These calculated values have been blurred a little, so none is exact

- zircon-type HfSiO4, (P_Si–V_O) defect complex: approximate DFT-HSE06 association energy (> 0 is attractive) for EF = Ev + Eg/2 1.2 eV
- AlAs, (Be_Al–Be_Al) defect complex: approximate DFT-HSE06 association energy (> 0 is attractive) for (Be_Al–Be_Al)⁻¹ from Be_Al⁻¹ + Be_Al⁻¹ + h⁺ -0.05 eV
- wurtzite BeO (space group P6_3mc, hexagonal), (F_O–Li_Be) defect complex: approximate DFT-HSE06 association energy (> 0 is attractive) for (F_O–Li_Be)⁻² from F_O⁻¹ + Li_Be⁻¹ -0.31 eV
- ZnO, (Cu_Zn–V_O) defect complex: approximate DFT-HSE06 association energy (> 0 is attractive) for p-type limit, EF = Ev 0.43 eV